Machine-learning estimates, not calculations

When the Se_O–Te_O pair in monoclinic ZrO2 in No. 14 is calculated with ML-predicted HSE06, the pairing energy (positive if bound) for (Se_O-Te_O)^{-1} from Se_O^{0} + Te_O^{-1} is 0.66 eV. When the Ba_Ga–Si_Ga pair in ZnGaInO4 in No. 10 (ordered arrangement of the alloy atoms) is calculated with ML-estimated HSE06, the pairing energy (positive if bound) for (Ba_Ga-Si_Ga)^{+1} from Ba_Ga^{0} + Si_Ga^{+1} is 0.52 eV.